Surrogate-model predictions

Zr5Te4(100) (I4/m) with an Ir4Si5(001) (P2_1/m) overlayer was studied in estimated r2SCAN+rVV10, where its work of separation per unit area equals 1.36 J/m^2.
LaZn5(10-10) (P6/mmm) with a TiSb2(101) (I4/mcm) overlayer was studied in estimated r2SCAN+rVV10, where its work of separation per unit area equals 2.12 J/m^2.
Ta(110)/berlinite-structured GaPO4(01−12) was studied in estimated r2SCAN+rVV10 (remark: this method failed a lab check: a work of adhesion's change between two substrates), where its interface separation energy equals 2.31 J/m^2.
Ir(111)/orthorhombic perovskite-structured LaInO3(100) was studied in estimated r2SCAN+rVV10 (remark: this method failed a lab check: a work of adhesion's change between two substrates), where its interface separation energy equals 1.77 J/m^2.
Within estimated r2SCAN+rVV10, P42/mnm RuO2(100) on I-42m Cu2CdGeTe4(103) (remark: this method failed a lab check: work of separation) is found to have a work of separation per unit area of 0.79 J/m^2.
Te(10-10) (P3_121) with a Ti2C(110) (Fd-3m) overlayer was studied in estimated r2SCAN+rVV10 (remark: this method failed a lab check: work of separation), where its work of separation per unit area equals 3.74 J/m^2.
Li(110)/scheelite-structured LiYF4(101) was studied in estimated r2SCAN+rVV10 (remark: this method failed a lab check: a work of adhesion's change between two substrates), where its interface separation energy equals 0.73 J/m^2.
ZrSi2(010) (Cmcm) with a RuB2(110) (Pmmn) overlayer was studied in estimated r2SCAN+rVV10, where its work of separation per unit area equals 3.54 J/m^2.
Al4C3(0001) (R-3m) with a SrZnO2(100) (Pnma) overlayer was studied in estimated r2SCAN+rVV10, where its work of separation per unit area equals 1.15 J/m^2.
Within estimated r2SCAN+rVV10, CuTe(001) (Pmmn) with a HfSi2(001) (Cmcm) overlayer is found to have a work of separation per unit area of 0.57 J/m^2.
Within estimated r2SCAN+rVV10, NaBiO3(0001) (R-3) with a LaSF(001) (P4/nmm) overlayer is found to have a work of separation per unit area of 0.24 J/m^2.
CoPt(101) (P4/mmm) with a TaIr3(111) (Pm-3m) overlayer was studied in estimated r2SCAN+rVV10, where its work of separation per unit area equals 4.96 J/m^2.
TiAl(101)/B-type pentoxide-structured Ta2O5(100) was studied in estimated r2SCAN+rVV10 (remark: this method failed a lab check: a work of adhesion's change between two substrates), where its interface separation energy equals 1.73 J/m^2.
Within estimated r2SCAN+rVV10, P63/mmc Zr(0001) on P-31c Ti6O(0001) is found to have a work of separation per unit area of 3.91 J/m^2.
Pnma PtSi(100) on Fm-3m Fe3Al(111) was studied in estimated r2SCAN+rVV10, where its work of separation per unit area equals 4.36 J/m^2.
RbSmSe2(10-14) (R-3m) with a TeO2(101) (P4_12_12) overlayer was studied in estimated r2SCAN+rVV10, where its work of separation per unit area equals 0.73 J/m^2.
Within estimated r2SCAN+rVV10, Pnma ZrGe(110) on P4/mmm FePd(001) is found to have a work of separation per unit area of 3.28 J/m^2.
Within estimated r2SCAN+rVV10, RuAl(110)/M′-fergusonite-structured YTaO4(−111) (remark: this method failed a lab check: a work of adhesion's change between two substrates) is found to have an interface separation energy of 1.19 J/m^2.
Within estimated r2SCAN+rVV10, ZrO2(100) (P4_2/nmc) with a Co2B(110) (I4/mcm) overlayer (remark: this method failed a lab check: work of separation) is found to have a work of separation per unit area of 2.21 J/m^2.
Within estimated r2SCAN+rVV10, V3Sn(100) (Pm-3n) with a Mo3Te4(01-12) (R-3) overlayer is found to have a work of separation per unit area of 1.84 J/m^2.
Ni(001)/orthorhombic perovskite-structured LaGaO3(010) was studied in estimated r2SCAN+rVV10 (remark: this method failed a lab check: a work of adhesion's change between two substrates), where its interface separation energy equals 2.42 J/m^2.
Within estimated r2SCAN+rVV10, CaAg(010) (Cmcm) with a LaMg(100) (Pm-3m) overlayer is found to have a work of separation per unit area of 1.06 J/m^2.
Within estimated r2SCAN+rVV10, K2PdCl6(110) (Fm-3m) with a Ca3SiO(100) (Pnma) overlayer is found to have a work of separation per unit area of 2.07 J/m^2.
FeAl3Si2(001) (Pbcn) with a V8N(110) (P4_2/mnm) overlayer was studied in estimated r2SCAN+rVV10, where its work of separation per unit area equals 4.45 J/m^2.
Within estimated r2SCAN+rVV10, Cu6Sn5(001) (C2/c) with a WN(0001) (P-6m2) overlayer is found to have a work of separation per unit area of 3.75 J/m^2.
Cu2SnS3(010) (Cc) with a CuAlSe2(110) (I-42d) overlayer was studied in estimated r2SCAN+rVV10, where its work of separation per unit area equals 1.37 J/m^2.
BiOCl(001) (P4/nmm) with a TaNi3(010) (Pmmn) overlayer was studied in estimated r2SCAN+rVV10 (remark: this method failed a lab check: work of separation), where its work of separation per unit area equals 1.04 J/m^2.
Within estimated r2SCAN+rVV10, Cu2MgSiS4(010) (Pmn2_1) with a Cs2ZrCl6(111) (Fm-3m) overlayer is found to have a work of separation per unit area of 0.27 J/m^2.
MoP2(010) (Cmc2_1) with an Al(100) (Fm-3m) overlayer was studied in estimated r2SCAN+rVV10, where its work of separation per unit area equals 1.64 J/m^2.
ZrO2(101) (P4_2/nmc) with an Ag2MoO4(111) (Fd-3m) overlayer was studied in estimated r2SCAN+rVV10, where its work of separation per unit area equals 1.24 J/m^2.
Hf(0001) (P6_3/mmc) with a Co2B(110) (I4/mcm) overlayer was studied in estimated r2SCAN+rVV10, where its work of separation per unit area equals 5.08 J/m^2.
Within estimated r2SCAN+rVV10, I4/mcm Hf2Si(001) on Fm-3m ZrC(100) is found to have a work of separation per unit area of 3.65 J/m^2.